Neural-network predictions for known or invented materials

## Y2Cr2I [P6_3/mmc]
ML-r2SCAN+rVV10 results
reflectance (λ = 650 nm): 43.2 %

## Ti2ZnSi3SnPd2 [P4/mbm]
ML-r²SCAN results
reflectance (λ = 650 nm): 55.6 %

## MnRu4Pt4 [I4/mmm]
ML-r²SCAN results
reflectance (λ = 650 nm): 75.3 %

## PtAuSn2 [Pmm2]
ML-r²SCAN results
reflectance (λ = 650 nm): 68.4 %

## Mn3As [Pm-3n]
ML-r²SCAN results
reflectance (λ = 650 nm): 50.5 %

## In7Te [Fm-3m]
ML-r2SCAN+rVV10 results
reflectance (λ = 650 nm): 78.0 %

## Ca2MgZn4Sb3 [P-4m2]
ML-r2SCAN+rVV10 results
reflectance (λ = 650 nm): 47.1 %

## TaTiInNi2Sn [P-62m]
ML-r²SCAN results
reflectance (λ = 650 nm): 51.1 %

## Ce2O2Te (cerium oxytelluride) [P6_3/mmc]
ML-r²SCAN results
reflectance (λ = 650 nm): 21.0 %

## MgPt2Cu [Imma]
ML-r²SCAN results
reflectance (λ = 650 nm): 60.6 %

## La3ZnGa2 [P-3m1]
ML-r²SCAN results
reflectance (λ = 650 nm): 59.5 %

## Ca2LaAu6 [R-3]
ML-r²SCAN results
reflectance (λ = 650 nm): 57.5 %

## MgPd4Co2 [R-3m]
ML-r²SCAN results
reflectance (λ = 650 nm): 65.9 %

## Ca3Cu4Al4 [I-43m]
ML-r²SCAN results
reflectance (λ = 650 nm): 63.4 %

## Y3TiV8 [Ima2]
ML-r²SCAN results
reflectance (λ = 650 nm): 57.8 %

## Ca3Ni4Ga2 [C2/m]
ML-r²SCAN results
reflectance (λ = 650 nm): 56.0 %